Machine-learning estimates, not calculations

Task: estimate the ML-r2SCAN+rVV10 result for Er(10-10) [P63/mmc]/NbAs(001) [I41md].
Answer: work of separation 3.49 J/m²

Q: What does ML-r2SCAN+rVV10 give for LaZn(110) [Pm-3m]/BiAlO3(11-20) [R3c] (remark: this method failed a lab check: work of separation)?
A: The work of separation is 3.38 J/m².

Q: What does ML-r2SCAN+rVV10 give for Ta3AlC2(0001) [P63/mmc]/CaZn2As2(0001) [P-3m1] (remark: this method failed a lab check: work of separation)?
A: The work of separation is 2.5 J/m².

Q: What does ML-r2SCAN+rVV10 give for Cmcm KCuO2(010) on R-3c GaF3(11-20)?
A: The work of separation is 0.43 J/m².

Task: estimate the ML-r2SCAN+rVV10 result for LiPd(10-11) [P-6m2]/TaO2(100) [P42/mnm].
Answer: work of separation 2.02 J/m²

Q: What does ML-r2SCAN+rVV10 give for Sc5Si3(0001) [P63/mcm]/BaZnOS(011) [Cmcm] (remark: this method failed a lab check: work of separation)?
A: The work of separation is 1.92 J/m².

Task: estimate the ML-r2SCAN+rVV10 result for YPt2(100) [Fd-3m]/Dy(10-10) [P63/mmc].
Answer: work of separation 3.39 J/m²

Task: estimate the ML-r2SCAN+rVV10 result for Fm-3m Ag(111) on Fd-3m Ti2C(111).
Answer: work of separation 3.27 J/m²

Task: estimate the ML-r2SCAN+rVV10 result for NiAl(110) [Pm-3m]/Ac(111) [Fm-3m].
Answer: work of separation 2.3 J/m²

Task: estimate the ML-r2SCAN+rVV10 result for a Pt(001)/ruthenium diboride-type OsB2(210) stack (remark: this method has passed no lab check, and failed one on pairs that react).
Answer: work of separation 4.09 J/m²

Q: What does ML-r2SCAN+rVV10 give for Fe3Al2Si4(010) [Cmcm]/Pd2B(101) [Pnnm]?
A: The work of separation is 3.02 J/m².

Task: estimate the ML-r2SCAN+rVV10 result for Sr2ZnN2(001) [I4/mmm]/ZnAl2Se4(001) [I-4].
Answer: work of separation 1.57 J/m²

Task: estimate the ML-r2SCAN+rVV10 result for AgCd2GaS4(100) [Pmn21]/BN(110) [F-43m].
Answer: work of separation 0.41 J/m²

Q: What does ML-r2SCAN+rVV10 give for Ir2Si(100) [Pnma]/CoSi2(110) [Fm-3m]?
A: The work of separation is 4.42 J/m².

Q: What does ML-r2SCAN+rVV10 give for LiGa(110) [Fd-3m]/CuAl2(110) [I4/mcm]?
A: The work of separation is 1.56 J/m².

Q: What does ML-r2SCAN+rVV10 give for Ti2C(111) [Fd-3m]/ThN(111) [Fm-3m]?
A: The work of separation is 3.94 J/m².

Q: What does ML-r2SCAN+rVV10 give for PtAl(111) [P213]/TaAs(001) [I41md]?
A: The work of separation is 4.43 J/m².

Task: estimate the ML-r2SCAN+rVV10 result for TbAs(100) [Fm-3m]/BaSiO3(001) [P212121] (remark: this method failed a lab check: work of separation).
Answer: work of separation 0.61 J/m²

Task: estimate the ML-r2SCAN+rVV10 result for ScSb(100) [Fm-3m]/ErMg(100) [Pm-3m].
Answer: work of separation 1.86 J/m²

Q: What does ML-r2SCAN+rVV10 give for Ti(10-10) [P63/mmc]/GaSb(100) [F-43m] (remark: this method failed a lab check: work of separation)?
A: The work of separation is 2.88 J/m².

Q: What does ML-r2SCAN+rVV10 give for a Ca(001)/fluorite-type BaF2(111) stack (remark: this method failed a lab check: a work of adhesion's change between two substrates)?
A: The work of separation is 0.67 J/m².

Task: estimate the ML-r2SCAN+rVV10 result for NbSb2(20-1) [C2/m]/Ti(0001) [P63/mmc].
Answer: work of separation 3.03 J/m²

Task: estimate the ML-r2SCAN+rVV10 result for a Sn(100)/TiSi-terminated Mn5Si3-type Ti5Si3(0001) stack (remark: this method has passed no lab check, and failed one on pairs that react).
Answer: work of separation 1.79 J/m²

Q: What does ML-r2SCAN+rVV10 give for Pm-3m HfRu(111) on P63/mmc Tm(0001)?
A: The work of separation is 3.93 J/m².